Estimated by a model fitted to DFT

Calculations on NbSb2(10-1) on W5Si3(110) with ML-predicted r2SCAN+rVV10 yield a W_sep of 2.03 J m-2.

With ML-predicted r2SCAN+rVV10, we obtain for Dy(10-11) on PtCoO2(01-12) a W_sep of 4.14 J m-2.

With ML-predicted r2SCAN+rVV10, we obtain for GdSb(100) on YN(100) (remark: this method failed a lab check: work of separation) a W_sep of 1.09 J m-2.

Calculations on ScTe(10-10) on FeCo(110) with ML-predicted r2SCAN+rVV10 yield a W_sep of 1.47 J m-2.

With ML-predicted r2SCAN+rVV10, we obtain for TaB(010) on Ba2ZnBi2(010) (remark: this method failed a lab check: work of separation) a W_sep of 1.73 J m-2.

With ML-predicted r2SCAN+rVV10, we obtain for PtSb(10-11) on BiSe2(10-1) (remark: this method failed a lab check: work of separation) a W_sep of 1.38 J m-2.

Calculations on MgCu2(100) on ScSi(010) with ML-predicted r2SCAN+rVV10 yield a W_sep of 2.16 J m-2.

With ML-predicted r2SCAN+rVV10, we obtain for the interface between Fe(110) and baryte-structured BaSO4(100) (remark: this method failed a lab check: a work of adhesion's change between two substrates) a W_sep of 0.71 J m-2.

Calculations on InSiTe3(0001) on BAs(111)B with ML-predicted r2SCAN+rVV10 yield a W_sep of 0.41 J m-2.

With ML-predicted r2SCAN+rVV10, we obtain for I4/mmm TaNi2(001) on Pmn21 Cu2ZnSiS4(110) (remark: this method failed a lab check: work of separation) a W_sep of 2.05 J m-2.

Calculations on Tc(0001) on BeS(110) with ML-predicted r2SCAN+rVV10 (remark: this method failed a lab check: work of separation) yield a W_sep of 1.59 J m-2.

Calculations on Cmcm ZrSi2(001) on Fm-3m ErAs(100) with ML-predicted r2SCAN+rVV10 yield a W_sep of 1.38 J m-2.